Formula; Symmetry; Case; Functional; Remark; Result
amorphous Si24Ge11S26Se39; -; -; ML-r2SCAN+D3; a learned potential made the glass; predicted band gap excluding tail states 2.30 eV
a-Hf₀.₅₂Si₀.₃₅Ti₀.₁₃O₂; -; -; ML-r2SCAN+rVV10; a learned potential made the glass; volumetric mass density 6.09 g/cc
strontium oxyorthosilicate; P4/ncc; point defect Sb_Si, defect formation energy minimized over growth conditions; ML-r2SCAN with HSE06 band edges; further charges may be stable; formation energy (E_F = E_g/2) 1.62 eV
Zn₂NbIO₇; Pc; -; ML-r2SCAN; -; r2SCAN-BTE orientationally averaged lattice thermal conductivity at 300 K in the isotopically pure limit 1.58 W m-1 K-1
ZnHgSbRhSe₅; P4̄m2; -; ML-HSEsol; -; low-frequency dielectric constant 21.1
LaSc2As2; P21/m; -; ML-r2SCAN+rVV10; -; plasma energy 1.88 eV
GaP(100) with an Ag₂ZnSnS₄(001) overlayer, fit 2; -; -; ML-r2SCAN+rVV10 with HSE06 band edges; -; valence-band edge of Ag₂ZnSnS₄ above that of GaP -1.08 eV
RaFe2Se3; Pm; (101) surface, from the bulk band edges; ML-HSE06; -; ionization potential 5.48 eV
Zr2Pd on α-Ga2O3(0001); -; -; ML-r2SCAN with HSE06 band edges; this method failed a lab check; E_c − E_F at the interface 0.00 eV
Te₂Au₂Se₃S₃; C2; point defect V_Se; ML-r2SCAN+rVV10 with HSE06 band edges; further charges may be stable; (0/−) thermodynamic transition level above the valence band edge 0.72 eV
interface between Re(0001) and Zr-terminated CaZrO₃(010); -; -; ML-r2SCAN+rVV10 with HSE06 band edges; -; E_c − E_F at the interface 2.17 eV
In₂MgAu₄Si₃; P4̄m2; -; ML-r2SCAN; -; predicted band gap E_g 0.00 eV
Ca3Al3NbSi2O14; P321; F on O's site; ML-HSE06; further charges may be stable; (+/0) thermodynamic transition level above the valence band edge 4.54 eV
Zn2Ga2Cu4Pd3Pt3; P1; -; ML-r2SCAN; -; shear modulus 53 GPa
BaSnO3; Pnma; Ba on Sn's site; ML-r2SCAN+rVV10 with HSE06 band edges; further charges may be stable; (0/−) thermodynamic transition level above the valence band edge 0.84 eV
PrV₂Be₂ (301); I4/mmm; -; ML-r2SCAN; -; surface energy 1.64 J m⁻²
amorphous Al60Y26Zr14 oxide; -; -; ML-r2SCAN; a learned potential made the glass; total dielectric constant (electronic + ionic) 13.3
Mn₃V₈Ni₃Pd₄; C2/m; -; ML-r2SCAN; -; plasma energy 2.30 eV
interface between Ca(001) and quartz-type SiO₂(0001); -; -; ML-r2SCAN+rVV10; this method failed a lab check; work of separation W_sep 0.19 J m⁻²
amorphous In81Ga12Zn7 oxide; -; -; ML-r2SCAN+rVV10; a learned potential made the glass; per-atom formation energy -1.79 eV atom⁻¹
Pb₂YMoO₆; C2/m; -; ML-r2SCAN+U and HSE06; -; optical dielectric constant 5.89
CaMg₂Bi₂(0001)/BaNiF₆(101̄0); -; -; ML-r2SCAN+rVV10; this method failed a lab check; work of separation W_sep 2.51 J m⁻²
K₄Cu₄OBr₁₀; C2/c; -; ML-r2SCAN; -; effective mass of electrons 17.2 m_e
KGe₄O₇N; C2/c; -; ML-PBEsol; -; shear modulus 34.0 GPa